Neural-network predictions.

crystal & functional & remark & static relative permittivity ε$_{r}$ \\
\hline
amorphous scandium tantalum hafnium oxide (Ta/(Sc+Ta+Hf) = 0.44, Hf/(Sc+Ta+Hf) = 0.11) & ML-DFT-r2SCAN & a learned potential made the glass & 20.0 \\
amorphous Ge-S-Te (45 at.% S and 7 at.% Te, balance Ge) & ML-DFT-r2SCAN & a learned potential made the glass & 18.6 \\
amorphous B78Mg22 oxynitride with 77% N & ML-DFT-r2SCAN & a learned potential made the glass & 7.29 \\
amorphous BHfON (35.5 at.% B, 5.8 at.% Hf, 46.4 at.% O and 12.3 at.% N) & ML-DFT-r2SCAN & a learned potential made the glass & 5.73 \\
amorphous boron titanium lanthanum tellurium oxide (Ti/(B+Ti+La+Te) = 0.32, La/(B+Ti+La+Te) = 0.18, Te/(B+Ti+La+Te) = 0.17) & ML-DFT-r2SCAN & a learned potential made the glass & 16.9 \\
amorphous tungsten silicon oxide (W$_{0.76}$Si$_{0.24}$O$_{2.76}$) & ML-DFT-r2SCAN & a learned potential made the glass & 8.9 \\
amorphous AlSiON (21 at.% Al, 19.3 at.% Si, 38.8 at.% O and 20.9 at.% N) & ML-DFT-r2SCAN & a learned potential made the glass & 7.8 \\
amorphous Zn86Al14 oxide & ML-DFT-r2SCAN & a learned potential made the glass & 11.4 \\
amorphous Al50Si33Hf17 oxide & ML-DFT-r2SCAN & a learned potential made the glass & 8.0 \\
amorphous silicon tantalum oxide (Ta/(Si+Ta) = 0.25) & ML-DFT-r2SCAN & a learned potential made the glass & 5.89 \\
amorphous aluminum yttrium hafnium oxide (Y/(Al+Y+Hf) = 0.27, Hf/(Al+Y+Hf) = 0.08) & ML-DFT-r2SCAN & a learned potential made the glass & 12.2 \\
amorphous Se-S-As-Si (29 at.% S, 17 at.% As and 6 at.% Si, balance Se) & ML-DFT-r2SCAN & a learned potential made the glass & 7.6 \\
amorphous Zr74Cr21Mg5 oxide & ML-DFT-r2SCAN & a learned potential made the glass & 21.2 \\
amorphous SiHfON (21.4 at.% Si, 14.9 at.% Hf, 45.9 at.% O and 17.8 at.% N) & ML-DFT-r2SCAN & a learned potential made the glass & 10.4 \\
amorphous Se-Te-Sb-Ge (29 at.% Te, 18 at.% Sb and 15 at.% Ge, balance Se) & ML-DFT-r2SCAN & a learned potential made the glass & 20.6 \\
amorphous gallium indium germanium oxide (In/(Ga+In+Ge) = 0.36, Ge/(Ga+In+Ge) = 0.18) & ML-DFT-r2SCAN & a learned potential made the glass & 12.6 \\
amorphous Sn68Ga32 oxide & ML-DFT-r2SCAN & a learned potential made the glass & 13.9 \\
amorphous aluminum silicon lanthanum oxide (Si/(Al+Si+La) = 0.32, La/(Al+Si+La) = 0.11) & ML-DFT-r2SCAN & a learned potential made the glass & 8.5 \\
amorphous Ta94Fe6 oxide & ML-DFT-r2SCAN & a learned potential made the glass & 19.2 \\
amorphous S-Ge-Ga-Te (31 at.% Ge, 22 at.% Ga and 7 at.% Te, balance S) & ML-DFT-r2SCAN & a learned potential made the glass & 16.8 \\
amorphous Au42Si32Ti14B12 oxide & ML-DFT-r2SCAN & a learned potential made the glass & 9.6 \\
amorphous boron niobium germanium oxide (Nb/(B+Nb+Ge) = 0.4, Ge/(B+Nb+Ge) = 0.08) & ML-DFT-r2SCAN & a learned potential made the glass & 10.0 \\
amorphous Al-B-O (cation ratio Al:B = 76:24) & ML-DFT-r2SCAN & a learned potential made the glass & 7.32 \\
amorphous SiAlON (33.7 at.% Si, 2.1 at.% Al, 51.3 at.% O and 12.8 at.% N) & ML-DFT-r2SCAN & a learned potential made the glass & 4.81 \\
amorphous Si46Al28Sr26 oxide & ML-DFT-r2SCAN & a learned potential made the glass & 7.43 \\
amorphous Ti37Zr34Al29 oxide & ML-DFT-r2SCAN & a learned potential made the glass & 20.5 \\
amorphous BaSiON (25.8 at.% Ba, 17.9 at.% Si, 45.6 at.% O and 10.7 at.% N) & ML-DFT-r2SCAN & a learned potential made the glass & 13.6 \\
amorphous tellurium titanium aluminum oxide (Te$_{0.85}$Ti$_{0.1}$Al$_{0.05}$O$_{1.975}$) & ML-DFT-r2SCAN & a learned potential made the glass & 22.3 \\
amorphous niobium tellurium zirconium aluminum oxide (Te/(Nb+Te+Zr+Al) = 0.3, Zr/(Nb+Te+Zr+Al) = 0.24, Al/(Nb+Te+Zr+Al) = 0.1) & ML-DFT-r2SCAN & a learned potential made the glass & 19.9 \\
amorphous Si88B7Y5 oxynitride with 45% N & ML-DFT-r2SCAN & a learned potential made the glass & 6.39 \\
amorphous HfAlSiON (25.8 at.% Hf, 7.5 at.% Al, 6.3 at.% Si, 30.2 at.% O and 30.2 at.% N) & ML-DFT-r2SCAN & a learned potential made the glass & 18.8 \\
amorphous Ti-Te-O (cation ratio Ti:Te = 79:21) & ML-DFT-r2SCAN & a learned potential made the glass & 28.1 \\